Values estimated by a neural network (not first-principles results):

Br4 Na2 Pt1 (No. 137); ML-r²SCAN; CBM effective mass: 0.7 m0
C₂H₆ClN₃OSe (No. 14); ML-r2SCAN+rVV10; CBM effective mass: 4 m0
RbV2SbO8 (Pnma); ML-r²SCAN; CBM effective mass: 4 m0
Cs₂Sr₂As₆O₁₈·2H₂O (No. 14); ML-r²SCAN; CBM effective mass: 0.5 m0
Cs3 In3 Te9 V1 (No. 6); ML-r2SCAN+rVV10; CBM effective mass: 3 m0
Hf1 K1 Te3 Tl1 (No. 11); ML-r²SCAN; CBM effective mass: 0.7 m0
AgCd2GaO4 (Cm); ML-r2SCAN+rVV10; CBM effective mass: 0.22 m0
O8 Sn1 Zr3 (No. 2); ML-r²SCAN; CBM effective mass: 1.2 m0
Mg1 Ni1 O4 Sn1 (No. 74); ML-r2SCAN+U; CBM effective mass: 0.3 m0
Cr1 P4 Si2 (No. 160); ML-r²SCAN; CBM effective mass: 0.8 m0
As9 Au4 La5 O35 (No. 20); ML-r²SCAN; CBM effective mass: 6 m0
SrSnP2 (I4/mmm); ML-HSE06 with spin-orbit coupling where it matters, over all directions; CBM effective mass: 0.25 m0
AlVAsO6 (P42nm); ML-r²SCAN; CBM effective mass: 6 m0
Ag3 Na1 Se6 Ti2 (No. 2); ML-r2SCAN+rVV10; CBM effective mass: 1.8 m0
Ca1 Cs3 F9 Mg2 (No. 164); ML-r²SCAN; CBM effective mass: 0.5 m0
O4 Sr2 (No. 12); ML-r²SCAN; CBM effective mass: 0.9 m0
potassium sulphite (No. 14); ML-r²SCAN; CBM effective mass: 3 m0
M-neodymium orthotantalate; ML-r²SCAN; CBM effective mass: 1.3 m0
Br3 Cl1 Sr2 (No. 12); ML-r2SCAN+rVV10; CBM effective mass: 0.5 m0
Cl2 Cu2 Fr1 I1 (No. 11); ML-r2SCAN+rVV10; CBM effective mass: 0.4 m0
Au1 La1 Mo9 O4 S15 Te1 (No. 129); ML-r²SCAN; CBM effective mass: 1.2 m0
C₅H₆N₄ (No. 29); ML-r2SCAN+rVV10; CBM effective mass: 4 m0
Co2 H9 N1 O6 S1 Si13 (No. 2); ML-r2SCAN+rVV10; CBM effective mass: 5 m0
Ca3 Cd1 Sn1 Sr2 Te7 (No. 42); ML-r2SCAN+rVV10; CBM effective mass: 0.3 m0
MgCoO3 (Pnma); ML-r2SCAN+U; CBM effective mass: 1.3 m0
Cu2CdGeS4 (Pmn21); ML-r2SCAN, without spin-orbit coupling, over all directions; CBM effective mass: 0.16 m0
MgAl2SiO6 (C2/m); ML-r²SCAN; CBM effective mass: 0.4 m0
NbVO4 (C2221); ML-r2SCAN+U; CBM effective mass: 1.5 m0
Mg2 Mo1 Se3 (No. 2); ML-r2SCAN+rVV10; CBM effective mass: 0.7 m0
lithium ditellurite (No. 60); ML-r²SCAN; CBM effective mass: 1.3 m0
C4 Cd5 Ge2 N6 Si3 (No. 100); ML-r2SCAN, without spin-orbit coupling, over all directions; CBM effective mass: 0.4 m0
Br2 F1 K1 Sn1 (No. 11); ML-r²SCAN; CBM effective mass: 0.7 m0